These calculated values have been blurred a little, so none is exact

approximate HSE06 gives the S_N-V_Al pair in wurtzite AlN (remark: S_N–v_Al can rearrange into a lower defect; v_Al can rearrange into a lower defect) a reaction energy gain for S_N(+1) + v_Al(-3) → S_N–v_Al(-2) of 3.52 eV.

approximate HSE06 gives a complex of substitutional C on the Si site and B at a site normally held by Si at nearest-neighbour separation in 3C-SiC in F-43m an association energy for B_Si(-1) + C_Si(0) → B_Si–C_Si(-1) of 0.13 eV.